Learned estimates of DFT results for known or invented materials (not calculations):

[ML-r2SCAN+rVV10] LuAgSe2 [P-3m1]: ΔE_f = -1.3 eV per atom
[ML-revTPSS] hexagonal SrCaAu4 intermetallic [#191]: ΔE_f = -0.7 eV per atom
[ML-r²SCAN] monoclinic Ca11La7Ag3Rh3 intermetallic [#12]: ΔE_f = -0.2 eV per atom
[ML-r²SCAN] hexagonal niobium aluminum carbide Nb5Al3C [#193]: ΔE_f = -0.5 eV per atom
[ML-r²SCAN] Sc2ZnAl2 [C2/m]: ΔE_f = -0.4 eV per atom
[ML-r2SCAN+U] tetragonal nickel(II) tungstate [#113]: ΔE_f = -1.9 eV per atom
[ML-r²SCAN] hexagonal Ni3Zn4 intermetallic [#176]: ΔE_f = -0.2 eV per atom
[ML-r2SCAN+U] Mn3Cr3NiBi3O13 [Imma]: ΔE_f = -1.9 eV per atom
[ML-r²SCAN] triclinic Ca8Ag2Ir3Pt3 intermetallic [#1]: ΔE_f = -0.6 eV per atom
[ML-r²SCAN] Sc2In9Co6Ni3Au4 [P-3m1]: ΔE_f = -0.2 eV per atom
[ML-r²SCAN] tetragonal SnGe15Si8 [#111]: ΔE_f = 0.0 eV per atom
[ML-r²SCAN] tetragonal hafnium chromium silicide HfCrSi2 [#129]: ΔE_f = -0.5 eV per atom